Surrogate-model predictions

1. R-3c LaAlO3(10-14) on Pnma YAlO3(001): ML-predicted r²SCAN+rVV10 work of separation per unit area 3.79 J/m2
2. WSi₂ (110) covered by CuAu (001): ML-predicted r²SCAN+rVV10 work of separation per unit area 3.54 J/m2
3. Pm-3m HfIr3(100) on I41md NbAs(001): ML-predicted r²SCAN+rVV10 work of separation per unit area 5.55 J/m2
4. ZnGeN₂ (010) covered by MgAs₄ (100): ML-predicted r²SCAN+rVV10 work of separation per unit area 0.95 J/m2
5. Sn (100) on top of OsO₂ (101) (rutile type): ML-predicted r²SCAN+rVV10 (remark: this method has passed no lab check, and failed one on pairs that react) interface separation energy 1.33 J/m2
6. TaON (111̄) covered by In (001): ML-predicted r²SCAN+rVV10 (remark: this method failed a lab check: work of separation) work of separation per unit area 0.68 J/m2
7. Zr(0001) on Al-ended Ti3AlC2(0001) (312 MAX structure): ML-predicted r²SCAN+rVV10 (remark: this method has passed no lab check, and failed one on pairs that react) interface separation energy 3.48 J/m2
8. Zr (101̄0) covered by IrGe₄ (101̄1): ML-predicted r²SCAN+rVV10 work of separation per unit area 3.51 J/m2
9. Li(110) on CaTiO3(001) (orthorhombic perovskite structure): ML-predicted r²SCAN+rVV10 (remark: this method failed a lab check: a work of adhesion's change between two substrates) interface separation energy 1.28 J/m2
10. Pm-3n Mo3Ga(100) on I4/mcm Ta5Ge3(110): ML-predicted r²SCAN+rVV10 work of separation per unit area 4.7 J/m2
11. Cd(0001) on RuB2(210) (ruthenium diboride structure): ML-predicted r²SCAN+rVV10 (remark: this method has passed no lab check, and failed one on pairs that react) interface separation energy 1.92 J/m2
12. Cmcm Pd3Te2(110) on Pm-3m ScPt3(100): ML-predicted r²SCAN+rVV10 work of separation per unit area 2.89 J/m2
13. KYS₂ (0001) covered by ScTe (101̄0): ML-predicted r²SCAN+rVV10 (remark: this method failed a lab check: work of separation) work of separation per unit area 0.18 J/m2
14. Ca (001) on top of K-ended KMgF₃ (001) (cubic perovskite type): ML-predicted r²SCAN+rVV10 (remark: this method failed a lab check: a work of adhesion's change between two substrates) interface separation energy 0.22 J/m2
15. F-43m InP(110) on Imma MgB7(010): ML-predicted r²SCAN+rVV10 work of separation per unit area 2.66 J/m2
16. AuZn (100) covered by TbMg (100): ML-predicted r²SCAN+rVV10 work of separation per unit area 3.2 J/m2